Calculated results with some random noise added

hafnon (HfSiO4), nearest-neighbour pair of Si at a site normally held by Hf and the Y-on-Hf substitution
functional: approximate HSE06
binding energy for E_F pinned at the conduction band's bottom: -0.17 eV

polar orthorhombic HfO2, C_O bound to a nearest-neighbour O vacancy [-2]
functional: approximate r2SCAN
migration energy (along [0 0 1]): 3.15 eV

4H-SiC [P63mc], P on Si's site next to interstitial O
functional: approximate HSE06
remark: at or just beyond a band edge in HSE06
transition level above valence band (+2/+1): -0.3 eV

wurtzite AlN [P63mc], Li_Al substitution paired with a Zn_Al substitution
functional: approximate HSE06
binding energy (positive if they attract) (Li_Al(0) + Zn_Al(-1) → Li_Al–Zn_Al(-1)): 0.71 eV

wurtzite GaN [P63mc], B on Ga's site next to Be on Ga's site
functional: approximate HSE06
binding energy (positive if they attract) (B_Ga(0) + Be_Ga(0) → B_Ga–Be_Ga(0)): 0.29 eV

bixbyite In2O3, Mg on the In sublattice adjacent to Hf at a site normally held by In
functional: approximate HSE06
transition level for +1/0 relative to the VBM: 0.04 eV

α-quartz GeO2 [P3121], N at an O site paired with substitutional Y on the Ge sublattice
functional: approximate HSE06
remark: N_O–Y_Ge(+3) can rearrange into a lower defect; N_O–Y_Ge(+3) may not be converged; N_O–Y_Ge can rearrange into a lower defect; a lower state of N_O–Y_Ge(+3) may be missing; the host may rearrange around N_O(+2); Y_Ge can rearrange into a lower defect; the host may rearrange around Y_Ge(+2); a lower state of Y_Ge(+2) may be missing
binding energy for E_F pinned at the host's own trapped hole's level: 2.28 eV

corundum (Al2O3), C_Al-Zn_Al pair
functional: approximate HSE06
thermodynamic charge transition level (+2/+1) from the valence band: 0.37 eV

Hf0.5Zr0.5O2 in hafnia's polar orthorhombic form, with Hf and Zr in alternate (001) planes, Y_Hf substitutional defect and C substituting for O on neighbouring sites
functional: approximate HSE06
-1/-2 level relative to the VBM: 3.53 eV

low quartz (SiO2), interstitial H immediately neighbouring Ge at a site normally held by Si
functional: approximate HSE06
binding energy with pair and constituents neutral: 0.47 eV

monoclinic ZrO2 [P21/c], nearest-neighbour pair of Nb on the Zr sublattice and the Ga_Zr substitutional defect
functional: approximate HSE06
stabilization energy of the pair in Ga_Zr(0) + Nb_Zr(+1) → Ga_Zr–Nb_Zr(+1): -0.35 eV

InGaZnO4 [P2/m], Sn_In substitution next to a zinc atom occupying a gallium site, an ordered alloy
functional: approximate HSE06
binding energy (positive if they attract) (between neutral defects): 2.3 eV